WSSe monolayer (Se side down)/Ta (100) interface; ML-r²SCAN+rVV10; unrelaxed work of adhesion: 1.4 J/m^2